Predictions of a model fitted to DFT for materials that may not exist (not first-principles results):

When amorphous phosphorus-tellurium-selenium (4 at.% P, 29 at.% Te and 67 at.% Se) is calculated with ML-r²SCAN+rVV10 (remark: a learned potential made the glass), the energy of formation is 0.1 eV/atom.
When amorphous Ca-doped Ta2O5 (23 cation % Ca) is calculated with ML-r²SCAN+rVV10 (remark: a learned potential made the glass), the energy of formation is -3.1 eV/atom.